ML estimates for real and hypothetical materials (not simulated directly).

an ML model of a dielectric-dependent hybrid+SOC run on interface of SrHfxTi1−xO3 (x = 0.5) with PbTiO3 on a (001) Ba0.5Sr0.5Sn0.25Ge0.75O3 substrate (remark: this method failed a lab check) finished: valence-band edge of the first layer above that of the second layer = -1.34 eV
an ML model of a dielectric-dependent hybrid+SOC run on NaSbO3/K0.5Ag0.5Ta0.5Nb0.5O3 on La0.5Y0.5ScO3(001) (remark: this method failed a lab check) finished: valence-band edge of the first layer above that of the second layer = -0.81 eV
an ML model of a dielectric-dependent hybrid+SOC run on interface of β-Al1.5In0.25Ga0.25O3 with β-AlxIn1−xGaO3 (x = 0.75) on a (010) β-Al1.25In0.25Ga0.5O3 substrate (remark: this method failed a lab check) finished: valence-band edge of the first layer above that of the second layer = -0.23 eV
an ML model of a dielectric-dependent hybrid+SOC run on interface of BaTiO3 with KTaxNb1−xO3 (x = 0.5) on a (001) PbGeO3 substrate (remark: this method failed a lab check) finished: valence-band edge of the first layer above that of the second layer = 0.50 eV
an ML model of a dielectric-dependent hybrid+SOC run on interface of PbTiO3 with CaxPb1−xHfO3 (x = 0.5) on a (001) GdScO3 substrate (remark: this method failed a lab check) finished: valence-band edge of the first layer above that of the second layer = -0.03 eV
an ML model of a dielectric-dependent hybrid+SOC run on interface of SrSnO3 with KTaO3 on a (001) BiSc0.25In0.75O3 substrate (remark: this method failed a lab check) finished: valence-band edge of the first layer above that of the second layer = -0.51 eV
an ML model of a dielectric-dependent hybrid+SOC run on interface of β-Al1.5In0.25Ga0.25O3 with β-(AlxGa1−x)2O3 (x = 0.375) on a (001) β-AlIn0.25Ga0.75O3 substrate (remark: this method failed a lab check) finished: valence-band edge of the first layer above that of the second layer = -0.23 eV
an ML model of a dielectric-dependent hybrid+SOC run on interface of β-Al1.25In0.5Ga0.25O3 with β-Al0.25In0.5Ga1.25O3 on a (001) β-Al0.25Ga1.75O3 substrate (remark: this method failed a lab check) finished: valence-band edge of the first layer above that of the second layer = -0.31 eV
an ML model of a dielectric-dependent hybrid+SOC run on interface of KTaO3 with LaScO3 on a (001) BaTiO3 substrate (remark: this method failed a lab check) finished: valence-band edge of the first layer above that of the second layer = -0.11 eV
an ML model of a dielectric-dependent hybrid+SOC run on interface of NaxAg1−xNbO3 (x = 0.5) with Ba0.5Sr0.5Sn0.75Ge0.25O3 on a (001) PbSnO3 substrate (remark: this method failed a lab check) finished: valence-band edge of the first layer above that of the second layer = 0.90 eV
an ML model of a dielectric-dependent hybrid+SOC run on interface of LaScO3 with Sr0.5Pb0.5Sn0.75Ge0.25O3 on a (001) SrZrO3 substrate (remark: this method failed a lab check) finished: valence-band edge of the first layer above that of the second layer = -0.39 eV
an ML model of a dielectric-dependent hybrid+SOC run on interface of β-(AlxGa1−x)2O3 (x = 0.25) with β-AlInxGa1−xO3 (x = 0.5) on a (001) β-Al0.75Ga1.25O3 substrate (remark: this method failed a lab check) finished: valence-band edge of the first layer above that of the second layer = -0.13 eV
an ML model of a dielectric-dependent hybrid+SOC run on KTaO3/AgTaO3 on PrScO3(001) (remark: this method failed a lab check) finished: valence-band edge of the first layer above that of the second layer = -0.58 eV
an ML model of a dielectric-dependent hybrid+SOC run on interface of Ba0.5Pb0.5Sn0.5Ti0.5O3 with CaZrxSn1−xO3 (x = 0.75) on a (001) K0.5Ag0.5TaO3 substrate (remark: this method failed a lab check) finished: valence-band edge of the first layer above that of the second layer = 0.88 eV
an ML model of a dielectric-dependent hybrid+SOC run on interface of SrxPb1−xTiO3 (x = 0.5) with Ba0.5Sr0.5Zr0.75Sn0.25O3 on a (001) Na0.5Ag0.5NbO3 substrate (remark: this method failed a lab check) finished: valence-band edge of the first layer above that of the second layer = 1.57 eV
an ML model of a dielectric-dependent hybrid+SOC run on PbZr0.75Sn0.25O3/K0.5Na0.5NbO3 on Ba0.5Pb0.5TiO3(001) (remark: this method failed a lab check) finished: valence-band edge of the first layer above that of the second layer = 0.70 eV
an ML model of a dielectric-dependent hybrid+SOC run on La0.5Y0.5Al0.5In0.5O3/NaSbO3 on NdGaO3(001) (remark: this method failed a lab check) finished: valence-band edge of the first layer above that of the second layer = 0.72 eV
an ML model of a dielectric-dependent hybrid+SOC run on interface of Ca0.5Pb0.5Zr0.5Hf0.5O3 with KTaO3 on a (001) PbTiO3 substrate (remark: this method failed a lab check) finished: valence-band edge of the first layer above that of the second layer = 1.25 eV
an ML model of a dielectric-dependent hybrid+SOC run on interface of β-(AlxGa1−x)2O3 (x = 0.75) with β-(AlxGa1−x)2O3 (x = 0.375) on a (010) β-Al0.5In0.5GaO3 substrate (remark: this method failed a lab check) finished: valence-band edge of the first layer above that of the second layer = -0.17 eV
an ML model of a dielectric-dependent hybrid+SOC run on interface of CaTiO3 with LaAlO3 on a (001) LaAlO3 substrate (remark: this method failed a lab check) finished: valence-band edge of the first layer above that of the second layer = 0.15 eV
an ML model of a dielectric-dependent hybrid+SOC run on interface of LaxY1−xLuO3 (x = 0.5) with LaScxIn1−xO3 (x = 0.25) on a (001) SrZr0.25Ti0.75O3 substrate (remark: this method failed a lab check) finished: valence-band edge of the first layer above that of the second layer = 0.31 eV
an ML model of a dielectric-dependent hybrid+SOC run on interface of BaZrO3 with PbTiO3 on a (001) LaScO3 substrate (remark: this method failed a lab check) finished: valence-band edge of the first layer above that of the second layer = -1.43 eV
an ML model of a dielectric-dependent hybrid+SOC run on KSbO3/NaSbO3 on LuInO3(001) (remark: this method failed a lab check) finished: valence-band edge of the first layer above that of the second layer = 0.32 eV
an ML model of a dielectric-dependent hybrid+SOC run on interface of Ba0.5Sr0.5Hf0.25Sn0.75O3 with SrZrxHf1−xO3 (x = 0.75) on a (001) BaHf0.5Sn0.5O3 substrate (remark: this method failed a lab check) finished: valence-band edge of the first layer above that of the second layer = -0.08 eV
an ML model of a dielectric-dependent hybrid+SOC run on interface of KxNa1−xTaO3 (x = 0.5) with Ba0.5Ca0.5Hf0.25Ti0.75O3 on a (001) SrSnO3 substrate (remark: this method failed a lab check) finished: valence-band edge of the first layer above that of the second layer = -0.07 eV
an ML model of a dielectric-dependent hybrid+SOC run on interface of β-(AlxGa1−x)2O3 (x = 0.375) with β-Al0.5In0.25Ga1.25O3 on a (010) β-Al0.25In0.25Ga1.5O3 substrate (remark: this method failed a lab check) finished: valence-band edge of the first layer above that of the second layer = -0.06 eV
an ML model of a dielectric-dependent hybrid+SOC run on β-Al0.75In0.5Ga0.75O3/β-AlGaO3 on β-Ga2O3(−201) (remark: this method failed a lab check) finished: valence-band edge of the first layer above that of the second layer = 0.49 eV
an ML model of a dielectric-dependent hybrid+SOC run on β-Al0.25In0.25Ga1.5O3/β-Al0.5Ga1.5O3 on β-Al0.75In0.25GaO3(−201) (remark: this method failed a lab check) finished: valence-band edge of the first layer above that of the second layer = 0.14 eV
an ML model of a dielectric-dependent hybrid+SOC run on interface of β-(InxGa1−x)2O3 (x = 0.25) with β-(AlxGa1−x)2O3 (x = 0.75) on a (−201) β-Ga2O3 substrate (remark: this method failed a lab check) finished: valence-band edge of the first layer above that of the second layer = 0.68 eV
an ML model of a dielectric-dependent hybrid+SOC run on interface of PbTiO3 with YxBi1−xScO3 (x = 0.5) on a (001) LaInO3 substrate (remark: this method failed a lab check) finished: valence-band edge of the first layer above that of the second layer = 0.33 eV
an ML model of a dielectric-dependent hybrid+SOC run on interface of BaxPb1−xSnO3 (x = 0.5) with Y0.5Bi0.5Al0.25Sc0.75O3 on a (001) K0.5Ag0.5Ta0.25Nb0.75O3 substrate (remark: this method failed a lab check) finished: valence-band edge of the first layer above that of the second layer = -0.93 eV
an ML model of a dielectric-dependent hybrid+SOC run on interface of β-AlInxGa1−xO3 (x = 0.25) with β-Ga2O3 on a (001) β-Al0.75In0.25GaO3 substrate (remark: this method failed a lab check) finished: valence-band edge of the first layer above that of the second layer = -0.13 eV